Estimates, from a fitted model

# ML-estimated forbidden gap [eV]; ML-estimated heat of formation [eV/atom]; ML-estimated highest phonon frequency [wavenumbers]; ML-estimated melting temperature T_m [K]
In₃ZnGdSe₇, 1.9 -0.98 250 1293
BiBaO₂Br, 3.5 -2.12 530 1325
W₂Rb₃IO₇, 3.8 -2.20 1000 1085
NaYbZr₂S₆, 1.5 -1.88 370 1608
K3NaSn3S8, 2.7 -0.96 390 904
Li₆PS₅Br, 3.7 -1.28 600 1070
In₀.₂Al₀.₈Sb, 1.5 -0.23 330 1118
Mn₁.₉₄Co₀.₀₆TiSe₆ (C2/m), 0.65 -0.80 280 1150